amorphous Hf65Mo14Zr12Si9 oxide by ML-r2SCAN (remark: a learned potential made the glass) → DC dielectric constant 17
Sr$_3$Y$_6$PSe$_2$ in I$\bar{4}$3m by ML-r2SCAN+rVV10 → E$_{form}$ -0.9 eV/atom
Zr6GeSb2 in P-62m by ML-r2SCAN → compression modulus 120 GPa
amorphous TaAlBaO$_x$ (Ta:Al:Ba = 56:33:11) by ML-r2SCAN+rVV10 (remark: a learned potential made the glass) → Young's modulus (Y) 90 GPa
V5As3 in Pnma, (201) surface by ML-r2SCAN+rVV10 → work function Φ 4.4 eV
P3$_1$21 BiPO$_4$(10$\bar{1}$0) covered by Pm$\bar{3}$m Mg$_3$NF$_3$(100) by ML-r2SCAN+rVV10 (remark: this method failed a lab check) → interfacial work of separation 0.8 J m⁻²
Ni$_5$Pt$_2$Rh in I4/mmm by ML-r2SCAN → plasma frequency ω$_p$ 6.0 eV
amorphous W45Mg30P25 oxide by ML-r2SCAN with HSE06's shift (remark: a learned potential made the glass; this method failed a lab check) → predicted Tauc bandgap E$_g$ 4.5 eV
CaSr$_2$Au in R$\bar{3}$m by ML-r2SCAN → predicted bandgap 0.0 eV
MoCr$_4$Al in F$\bar{4}$3m, (331) face by ML-r2SCAN → surface energy per unit area 3.2 J m⁻²
ordered K$_{0.5}$Na$_{0.5}$TaO$_3$ in Pm by ML-r2SCAN → hole eff. mass 2.3 m₀
InAs0.3125P0.6875/Ge0.90625Sn0.09375 on InP(001) by ML-HSE06 + spin-orbit coupling (remark: this method failed a lab check) → conduction band offset of the second layer with respect to the first layer -0.1 eV
amorphous Hf–C–N–H (14 at.% Hf, 53 at.% C, 8 at.% N and 25 at.% H, mass density 2.179 g cm⁻³) by ML-r2SCAN+rVV10 (remark: a learned potential made the glass) → per-atom formation energy -0.2 eV/atom
BaInNb2N5 in Pnma by ML-r2SCAN+rVV10 → hole eff. mass 1.9 m₀
amorphous Si-B-Zr-O-N (cation ratio Si:B:Zr = 85:10:5, N/(N+O) = 0.2) by ML-r2SCAN (remark: a learned potential made the glass) → DC dielectric constant 4.9
ZnRh2O4 in Fd-3m by ML-HSE06 → ε$_{inf}$ 5.8
Sc(0001) on SrF2(110) (fluorite structure) by ML-r2SCAN+rVV10 (remark: this method failed a lab check) → interfacial work of separation 0.9 J m⁻²
Sc3AlFeGe3Ir3 in P-62m by ML-r2SCAN → room-temperature resistivity 65 μΩ·cm
Ca$_6$Si$_2$NH in P2$_1$/c, (120) face by ML-r2SCAN → surface energy per unit area 0.8 J m⁻²
Fe-langasite Sr$_3$Fe$_3$TaSi$_2$O$_{14}$, (10$\bar{1}$0) face by ML-r2SCAN → surface energy per unit area 1.0 J m⁻²
NiV2S2F8 in Pm by ML-r2SCAN+rVV10 → electron effective mass 11 m₀
Cmcm BaPdS$_2$(010) covered by Pnma BaCO$_3$(001) by ML-r2SCAN+rVV10 (remark: this method failed a lab check) → interfacial work of separation 0.7 J m⁻²
Ta2Pt9Zn in P4/mmm, neutral Zn vacancy, Zn-rich by ML-r2SCAN → formation enthalpy 1.5 eV
Li$_3$PO$_4$(010) (lithiophosphate type)–Pt(001) interface by ML-r2SCAN+rVV10 with HSE06 band edges → electron barrier height 4.9 eV
NiW23N48 in P21/c by ML-r2SCAN → E$_{form}$ -0.3 eV/atom
Rh impurity in Ta at T = 600 K by ML-r2SCAN → Gibbs energy of GB segregation -0.6 eV
RbNaTe in Pnma, neutral vacancy on the Na sublattice, Na-rich by ML-r2SCAN+rVV10 → formation enthalpy 2.6 eV
Gd$_2$Zn$_2$O$_5$ in C2/m by ML-r2SCAN → optical dielectric constant calculated with r2SCAN 4.3
C2/c Ta$_2$O$_5$(100) covered by Fm$\bar{3}$m Au(111) by ML-r2SCAN+rVV10 (remark: this method failed a lab check) → interfacial work of separation 0.6 J m⁻²
Cs$_9$In$_5$As$_8$ in Ccce by ML-r2SCAN+rVV10 → E$_{form}$ -0.6 eV/atom
GaPdBi$_2$ in P$\bar{3}$m1 by ML-r2SCAN+rVV10 → G-modulus 20 GPa
CaCu6Ge2 in P4/mmm, (001) surface by ML-r2SCAN → surface energy per unit area 1.1 J m⁻²